Estimated by a model fitted to DFT

{"compound": "titanium disilicide (010) [Cmcm]/orthorhombic IrGe (001)", "method": "ML-estimated r2SCAN+rVV10", "work of separation [J/m²]": 3.06}
{"compound": "hexagonal beryllium (0001)/CsCl-type TmTl (111)", "method": "ML-estimated r2SCAN+rVV10", "work of separation [J/m²]": 2.2}
{"compound": "cubic Co2MnGa (110)/sulvanite-type copper tantalum telluride (100)", "method": "ML-estimated r2SCAN+rVV10", "remark": "this method failed a lab check: work of separation", "work of separation [J/m²]": 1.33}
{"compound": "tetragonal Mn2Au (001)/trigonal SrMg2Sb2 (0001)", "method": "ML-estimated r2SCAN+rVV10", "remark": "this method failed a lab check: work of separation", "work of separation [J/m²]": 1.58}
{"compound": "tetragonal chromium dioxide (100)/tetragonal VNi3 (101)", "method": "ML-estimated r2SCAN+rVV10", "work of separation [J/m²]": 3.35}
{"compound": "hexagonal molybdenum monocarbide (10-10)/rhombohedral B13C2 (0001)", "method": "ML-estimated r2SCAN+rVV10", "work of separation [J/m²]": 4.61}
{"compound": "orthorhombic Fe3Al2Si4 (001)/fcc aluminum (100)", "method": "ML-estimated r2SCAN+rVV10", "work of separation [J/m²]": 2.95}
{"compound": "cubic ZrIr3 (111)/cubic YPd3 (111)", "method": "ML-estimated r2SCAN+rVV10", "work of separation [J/m²]": 4.38}
{"compound": "Im-3m Nb(110) on C2/m Pt3Si(10-1)", "method": "ML-estimated r2SCAN+rVV10", "work of separation [J/m²]": 4.26}
{"compound": "cerium (001)/calcium carbonate (10−14)", "method": "ML-estimated r2SCAN+rVV10", "remark": "this method failed a lab check: a work of adhesion's change between two substrates", "work of separation [J/m²]": 0.81}
{"compound": "L21 Co2FeAl (111)/monoclinic tantalum diarsenide (20-1)", "method": "ML-estimated r2SCAN+rVV10", "work of separation [J/m²]": 2.97}
{"compound": "I4/mcm W5Si3(100) on Pnma TiSi(210)", "method": "ML-estimated r2SCAN+rVV10", "work of separation [J/m²]": 2.63}
{"compound": "Fd-3m ZnGa2O4(100) on P-421m BaTe3(001)", "method": "ML-estimated r2SCAN+rVV10", "work of separation [J/m²]": 1.31}
{"compound": "CrB-type nickel monoboride (111)/cubic cesium fluoride (100)", "method": "ML-estimated r2SCAN+rVV10", "remark": "this method failed a lab check: work of separation", "work of separation [J/m²]": 0.35}
{"compound": "L12 NbRh3 (100)/WC-type zirconium monotelluride (11-20)", "method": "ML-estimated r2SCAN+rVV10", "work of separation [J/m²]": 3.06}
{"compound": "palladium (001)/TiAl-ended Ti3AlC (001)", "method": "ML-estimated r2SCAN+rVV10", "remark": "this method has passed no lab check, and failed one on pairs that react", "work of separation [J/m²]": 4.51}
{"compound": "Fm-3m Rh(111) on I41md TaAs(001)", "method": "ML-estimated r2SCAN+rVV10", "work of separation [J/m²]": 5.89}
{"compound": "tetragonal terbium oxytelluride (103)/rhombohedral Bi2GeTe4 (0001)", "method": "ML-estimated r2SCAN+rVV10", "work of separation [J/m²]": 0.38}
{"compound": "cubic silver phosphate (110)/cubic strontium fluoride (110)", "method": "ML-estimated r2SCAN+rVV10", "work of separation [J/m²]": 0.83}
{"compound": "tetragonal tantalum dioxide (100)/cubic potassium oxide (111)", "method": "ML-estimated r2SCAN+rVV10", "remark": "this method failed a lab check: work of separation", "work of separation [J/m²]": 0.48}
{"compound": "P4/mbm V3B2(100) on Fm-3m Ir(100)", "method": "ML-estimated r2SCAN+rVV10", "work of separation [J/m²]": 6.17}
{"compound": "P4/mmm TiAlN2(001) [rock salt (100)] on P3121 Te(10-10)", "method": "ML-estimated r2SCAN+rVV10", "remark": "this method failed a lab check: work of separation", "work of separation [J/m²]": 1.19}
{"compound": "F-43m AlAs(100) on Cmce BaB2Se6(001)", "method": "ML-estimated r2SCAN+rVV10", "work of separation [J/m²]": 0.48}
{"compound": "fcc aluminum (110)/hcp lutetium (0001)", "method": "ML-estimated r2SCAN+rVV10", "work of separation [J/m²]": 2.78}